# Neural-network predictions for known or invented materials

crystal & symmetry & system & functional & site-exchange energy for two neighboring atoms [eV] \\
\hline
IrSn3 & #204 & paired Sn-on-Ir and Ir-on-Sn antisites, charge: 0 & ML-r²SCAN & 3.11 \\